Surrogate-model predictions

At the ML-predicted r2SCAN+rVV10 level, tetragonal MgAs<sub>4</sub>(100) on a cubic AlP(100) substrate shows an interfacial work of separation of 1.53 J m-2.

At the ML-predicted r2SCAN+rVV10 level, tetragonal Pt<sub>2</sub>Si(101) on a trigonal Li<sub>2</sub>ZrF<sub>6</sub>(10-10) substrate (remark: this method failed a lab check: work of separation) shows an interfacial work of separation of 0.36 J m-2.

According to ML-predicted r2SCAN+rVV10, bismite-structured Bi<sub>2</sub>O<sub>3</sub>(010) with a Cr(110) overlayer (remark: this method failed a lab check: a work of adhesion's change between two substrates) has an interfacial work of separation of 1.65 J m-2.

According to ML-predicted r2SCAN+rVV10, MAX-phase Ti<sub>2</sub>GaN(10-10) on a hexagonal Zr<sub>3</sub>Al<sub>3</sub>C<sub>5</sub>(0001) substrate has an interfacial work of separation of 1.63 J m-2.

According to ML-predicted r2SCAN+rVV10, bcc Cr(100) on a cubic MgAu(111) substrate has an interfacial work of separation of 2.54 J m-2.

According to ML-predicted r2SCAN+rVV10, R-3c NaNO3(10-14) on R-3m RbLuO2(10-14) has an interfacial work of separation of 0.64 J m-2.

According to ML-predicted r2SCAN+rVV10, cubic LuPd(110) on a HfO<sub>2</sub>(010) [Pbca] substrate (remark: this method failed a lab check: work of separation) has an interfacial work of separation of 1.95 J m-2.

According to ML-predicted r2SCAN+rVV10, N-terminated ε-Fe2N-structured Ta<sub>2</sub>N(−12−11) with a Cu<sub>3</sub>Au(111) overlayer (remark: this method has passed no lab check, and failed one on pairs that react) has an interfacial work of separation of 2.72 J m-2.